{"formula": "trigonal C6H6N4O3Pb", "sg": "No. 156", "xc": "ML-HSE", "estimated bandgap energy [eV]": 4.19}
{"formula": "tetragonal Hf2NbGe2", "sg": "No. 127", "xc": "ML-HSE", "estimated bandgap energy [eV]": 0.00}
{"formula": "KHoSe2", "sg": "R-3m", "xc": "ML-GW (G0W0 from r²SCAN)", "remark": "4f levels left out", "estimated bandgap energy [eV]": 3.58}
{"formula": "tetragonal YTaO4 (yttrium orthotantalate)", "sg": "No. 109", "xc": "ML-HSE", "estimated bandgap energy [eV]": 4.96}
{"formula": "triclinic C28H40NiO2P2", "sg": "No. 2", "xc": "ML-HSE", "estimated bandgap energy [eV]": 3.55}
{"formula": "Zr2V3CrNi8P8", "sg": "Pm", "xc": "ML-HSE", "estimated bandgap energy [eV]": 0.00}
{"formula": "orthorhombic ZnGa2Ge2Te4As6", "sg": "No. 18", "xc": "ML-G0W0 with spin-orbit coupling", "estimated bandgap energy [eV]": 1.15}
{"formula": "monoclinic Mn(SSiMo)2·4H2O", "sg": "No. 14", "xc": "ML-HSE", "estimated bandgap energy [eV]": 3.43}
{"formula": "monoclinic CsIn3O3F2(OH)2", "sg": "No. 14", "xc": "ML-HSE", "estimated bandgap energy [eV]": 3.66}
{"formula": "triclinic Gd2ZnCoSi2PtO6", "sg": "No. 2", "xc": "ML-HSE", "estimated bandgap energy [eV]": 0.77}
{"formula": "triclinic KCuCO3", "sg": "No. 1", "xc": "ML-GW (G0W0 from r²SCAN)", "estimated bandgap energy [eV]": 4.54}
{"formula": "trigonal Ba3BiSn2O9", "sg": "No. 164", "xc": "ML-HSE", "estimated bandgap energy [eV]": 0.00}